ML-HSE06 hybrid DFT gives Ba2NaTiCd4SiP7 (space group P-1) an electronic permittivity of 9.2.

ML-r2SCAN meta-GGA predicts that AlHfMgO6Sc (space group No. 146) has an electronic permittivity of 3.85.

ML-HSE06 hybrid DFT gives GeMnO5Sr (space group No. 2) an electronic permittivity of 4.50.

ML-r2SCANh gives O16Sb3Si2V3 (space group No. 109) an electronic permittivity of 4.43.

ML-r2SCAN0 predicts that O4SrW (space group No. 88) has an electronic permittivity of 3.06.

ML-r2SCAN meta-GGA gives O5SiSn3 (space group No. 26) an electronic permittivity by r2SCAN of 5.04.

ML-r2SCAN meta-GGA predicts that InSb4ScSr3 (space group No. 31) has an electronic permittivity by r2SCAN of 9.8.

ML-HSE06 hybrid DFT gives AgGeInSe4 (space group No. 146) an electronic permittivity of 6.77.

ML-r2SCAN meta-GGA gives AgB2Cu7Se12SnW (space group No. 82) an electronic permittivity by r2SCAN of 11.4.

ML-HSE06 hybrid DFT gives Er6Si12Ni3Mo2W2O48 (space group P-1) an electronic permittivity of 3.28.

ML-HSE06 hybrid DFT gives Ga6PbC3SO3 (space group P42/nnm) an electronic permittivity of 5.86.

ML-PBE0 predicts that AcO6ScSrTi (space group No. 129) has an electronic permittivity of 4.48.

ML-HSE06 hybrid DFT predicts that CoSeO3·H2O (space group No. 14) has an electronic permittivity of 3.11.

ML-r2SCAN meta-GGA predicts that AgBCdO3 (space group No. 9) has an electronic permittivity by r2SCAN of 3.97.

ML-HSE06 hybrid DFT gives AgAsBa (space group No. 194) an electronic permittivity of 11.4.

ML-r2SCAN0 predicts that Ra6Si2GeO12 (space group Cm) has an electronic permittivity of 3.05.

ML-r2SCAN and r2SCAN+rVV10 gives Ag2SiTe3 (space group No. 36) an electronic permittivity of 10.3.

ML-r2SCAN and r2SCAN+rVV10 gives TbBe3CuTe5 (space group P-1) an electronic permittivity of 8.9.

ML-HSE06, on the structure from r2SCAN+U gives O4PV (space group No. 63) an electronic permittivity in HSE06 of 3.42.

ML-r2SCAN meta-GGA predicts that NY (space group No. 156) has an electronic permittivity by r2SCAN of 6.70.

ML-r2SCAN meta-GGA gives Rb12Al11CrGa2O26 (space group R3) an electronic permittivity by r2SCAN of 2.77.

ML-PBE0 predicts that Cs2Co2W2SnO12 (space group P212121) has an electronic permittivity of 3.58.

ML-HSE06 hybrid DFT predicts that F6InVZn (space group No. 163) has an electronic permittivity of 2.52.

ML-r2SCAN meta-GGA gives Hg2O3Pt (space group No. 131) an electronic permittivity by r2SCAN of 7.63.

ML-r2SCAN meta-GGA predicts that CeRb2S4Y (space group No. 10) has an electronic permittivity by r2SCAN of 4.43.

ML-HSE06 hybrid DFT predicts that O12Se3ZnZr (space group No. 161) has an electronic permittivity of 2.73.

ML-HSE06 hybrid DFT predicts that CaNb6O16 (space group No. 20) has an electronic permittivity of 4.98.

ML-HSE06 hybrid DFT gives O5TiY2 (space group No. 62) an electronic permittivity of 3.89.

ML-r2SCAN meta-GGA predicts that Co9Cs6Cu5O22 (space group No. 173) has an electronic permittivity of 4.83.

ML-HSE06 hybrid DFT gives Cr3InSe8Zn2 (space group No. 166) an electronic permittivity of 8.7.

ML-r2SCAN meta-GGA predicts that Ba7Ge3H16 (space group No. 20) has an electronic permittivity by r2SCAN of 5.39.

ML-r2SCAN meta-GGA gives As3BrI2Sr6 (space group No. 164) an electronic permittivity by r2SCAN of 5.23.